the titanium zinc aluminum germanide Ti2Zn3AlGe4 (P-4m2) was studied in ML-DFT-r2SCAN (remark: probably metallic, and in good metals electrons carry most of the heat), where its glass limit of κ_lat equals 0.95 W/(m K). Ge2 Ni2 S3 Te2 (Cc) was studied in ML-DFT-r2SCAN, where its glass limit of κ_lat equals 0.535 W/(m K). Within ML-DFT-r2SCAN, the bismuth vanadium silicide Bi2V3Si6 (P63/mcm) (remark: probably metallic, and in good metals electrons carry most of the heat) is found to have a glass limit of κ_lat of 1.00 W/(m K). Within ML-DFT-r2SCAN, As1 Ce4 S2 Sb1 (P2/m) (remark: probably metallic, and in good metals electrons carry most of the heat) is found to have a glass limit of κ_lat of 0.588 W/(m K). Within ML-DFT-r2SCAN, intermetallic Sc3Co2Sn4 (C2/m) (remark: probably metallic, and in good metals electrons carry most of the heat) is found to have a glass limit of κ_lat of 0.709 W/(m K). Within ML-DFT-r2SCAN, Ag6 O8 Se1 Sn1 (I41/amd) (remark: probably metallic, and in good metals electrons carry most of the heat) is found to have a glass limit of κ_lat of 0.704 W/(m K). Ca1 K1 O8 Re1 W1 (I41/a) was studied in ML-DFT-r2SCAN, where its glass limit of κ_lat equals 0.750 W/(m K). the strontium uranium telluride SrU2Te5 (I4/mcm) was studied in ML-r²SCAN+rVV10 (remark: probably metallic, and in good metals electrons carry most of the heat), where its glass limit of κ_lat equals 0.376 W/(m K). Al1 Bi3 Pd2 Pt2 Sc3 Zn1 (Amm2) was studied in ML-DFT-r2SCAN (remark: probably metallic, and in good metals electrons carry most of the heat), where its glass limit of κ_lat equals 0.573 W/(m K). Within ML-DFT-r2SCAN, C2 Co5 Ge4 La2 Mn1 (P3m1) (remark: probably metallic, and in good metals electrons carry most of the heat) is found to have a glass limit of κ_lat of 1.05 W/(m K). Ca1 Mg3 O12 Sb2 V2 (Pn-3) was studied in ML-r²SCAN+U, where its glass limit of κ_lat equals 1.90 W/(m K). Within ML-DFT-r2SCAN, intermetallic Zr4MnRu3 (P4/mmm) (remark: probably metallic, and in good metals electrons carry most of the heat) is found to have a glass limit of κ_lat of 0.93 W/(m K). Within ML-DFT-r2SCAN, YCoRh (Imma) (remark: probably metallic, and in good metals electrons carry most of the heat) is found to have a glass limit of κ_lat of 0.810 W/(m K). intermetallic RuPd4 (I4/m) was studied in ML-DFT-r2SCAN (remark: probably metallic, and in good metals electrons carry most of the heat), where its glass limit of κ_lat equals 0.92 W/(m K). Rb3LiF4 (R-3c) was studied in ML-DFT-r2SCAN, where its glass limit of κ_lat equals 0.593 W/(m K). intermetallic Cu5NiGa2 (I4/mmm) was studied in ML-DFT-r2SCAN (remark: probably metallic, and in good metals electrons carry most of the heat), where its glass limit of κ_lat equals 1.01 W/(m K). Within ML-DFT-r2SCAN, the rubidium neptunium sulfide Rb2Np2S5 (Cmce) is found to have a glass limit of κ_lat of 0.503 W/(m K). Within ML-DFT-r2SCAN, intermetallic Ti5In2Sn (I4/mmm) (remark: probably metallic, and in good metals electrons carry most of the heat) is found to have a glass limit of κ_lat of 0.91 W/(m K). intermetallic La2NiRh (P21/m) was studied in ML-DFT-r2SCAN (remark: probably metallic, and in good metals electrons carry most of the heat), where its glass limit of κ_lat equals 0.427 W/(m K). the holmium protactinium oxide HoPaO4 (C2/c) was studied in ML-DFT-r2SCAN, where its glass limit of κ_lat equals 1.12 W/(m K). Within ML-DFT-r2SCAN, ordered Na0.25Li0.75Ta0.5Nb0.5O3 (C2/c) is found to have a glass limit of κ_lat of 1.50 W/(m K). Ni2Se (P4/nmm) was studied in ML-r²SCAN+rVV10 (remark: probably metallic, and in good metals electrons carry most of the heat), where its glass limit of κ_lat equals 0.84 W/(m K). Within ML-DFT-r2SCAN, intermetallic Y2Pd4InCu3 (P-4m2) (remark: probably metallic, and in good metals electrons carry most of the heat) is found to have a glass limit of κ_lat of 0.634 W/(m K). Within ML-DFT-r2SCAN, MgFPtCu (F-43m) (remark: probably metallic, and in good metals electrons carry most of the heat) is found to have a glass limit of κ_lat of 0.762 W/(m K).